These calculated values have been blurred a little, so none is exact

Compound  Symmetry  System  Functional  Result
orthorhombic hafnia  No. 29  $\mathrm{C_{O}}$–$\mathrm{Y_{Hf}}$ complex  approximate HSE06  binding energy E$_{b}$ for Fermi level in the middle of the gap (positive = bound) 0.38 eV
θ-Al2O3  C2/m  Ga on Al's site next to a vacancy of O  approximate HSE06  binding energy E$_{b}$ for Fermi level at the conduction band minimum (positive = bound) 1.87 eV
hexagonal gallium(III) nitride  -  $\mathrm{Ca_{Ga}}$–$\mathrm{Mn_{Ga}}$ complex  approximate HSE06  binding energy E$_{b}$ for Fermi level at the valence band maximum (positive = bound) 1.23 eV
monoclinic zirconium dioxide  -  $\mathrm{Nb_{Zr}}$–$\mathrm{H_{i}}$ complex  approximate HSE06  binding energy E$_{b}$ for $\mathrm{Nb_{Zr}}^{0}$ + $\mathrm{H_{i}}^{-1}$ → ($\mathrm{Nb_{Zr}}$-$\mathrm{H_{i}}$)$^{-1}$ (positive = bound) 0.27 eV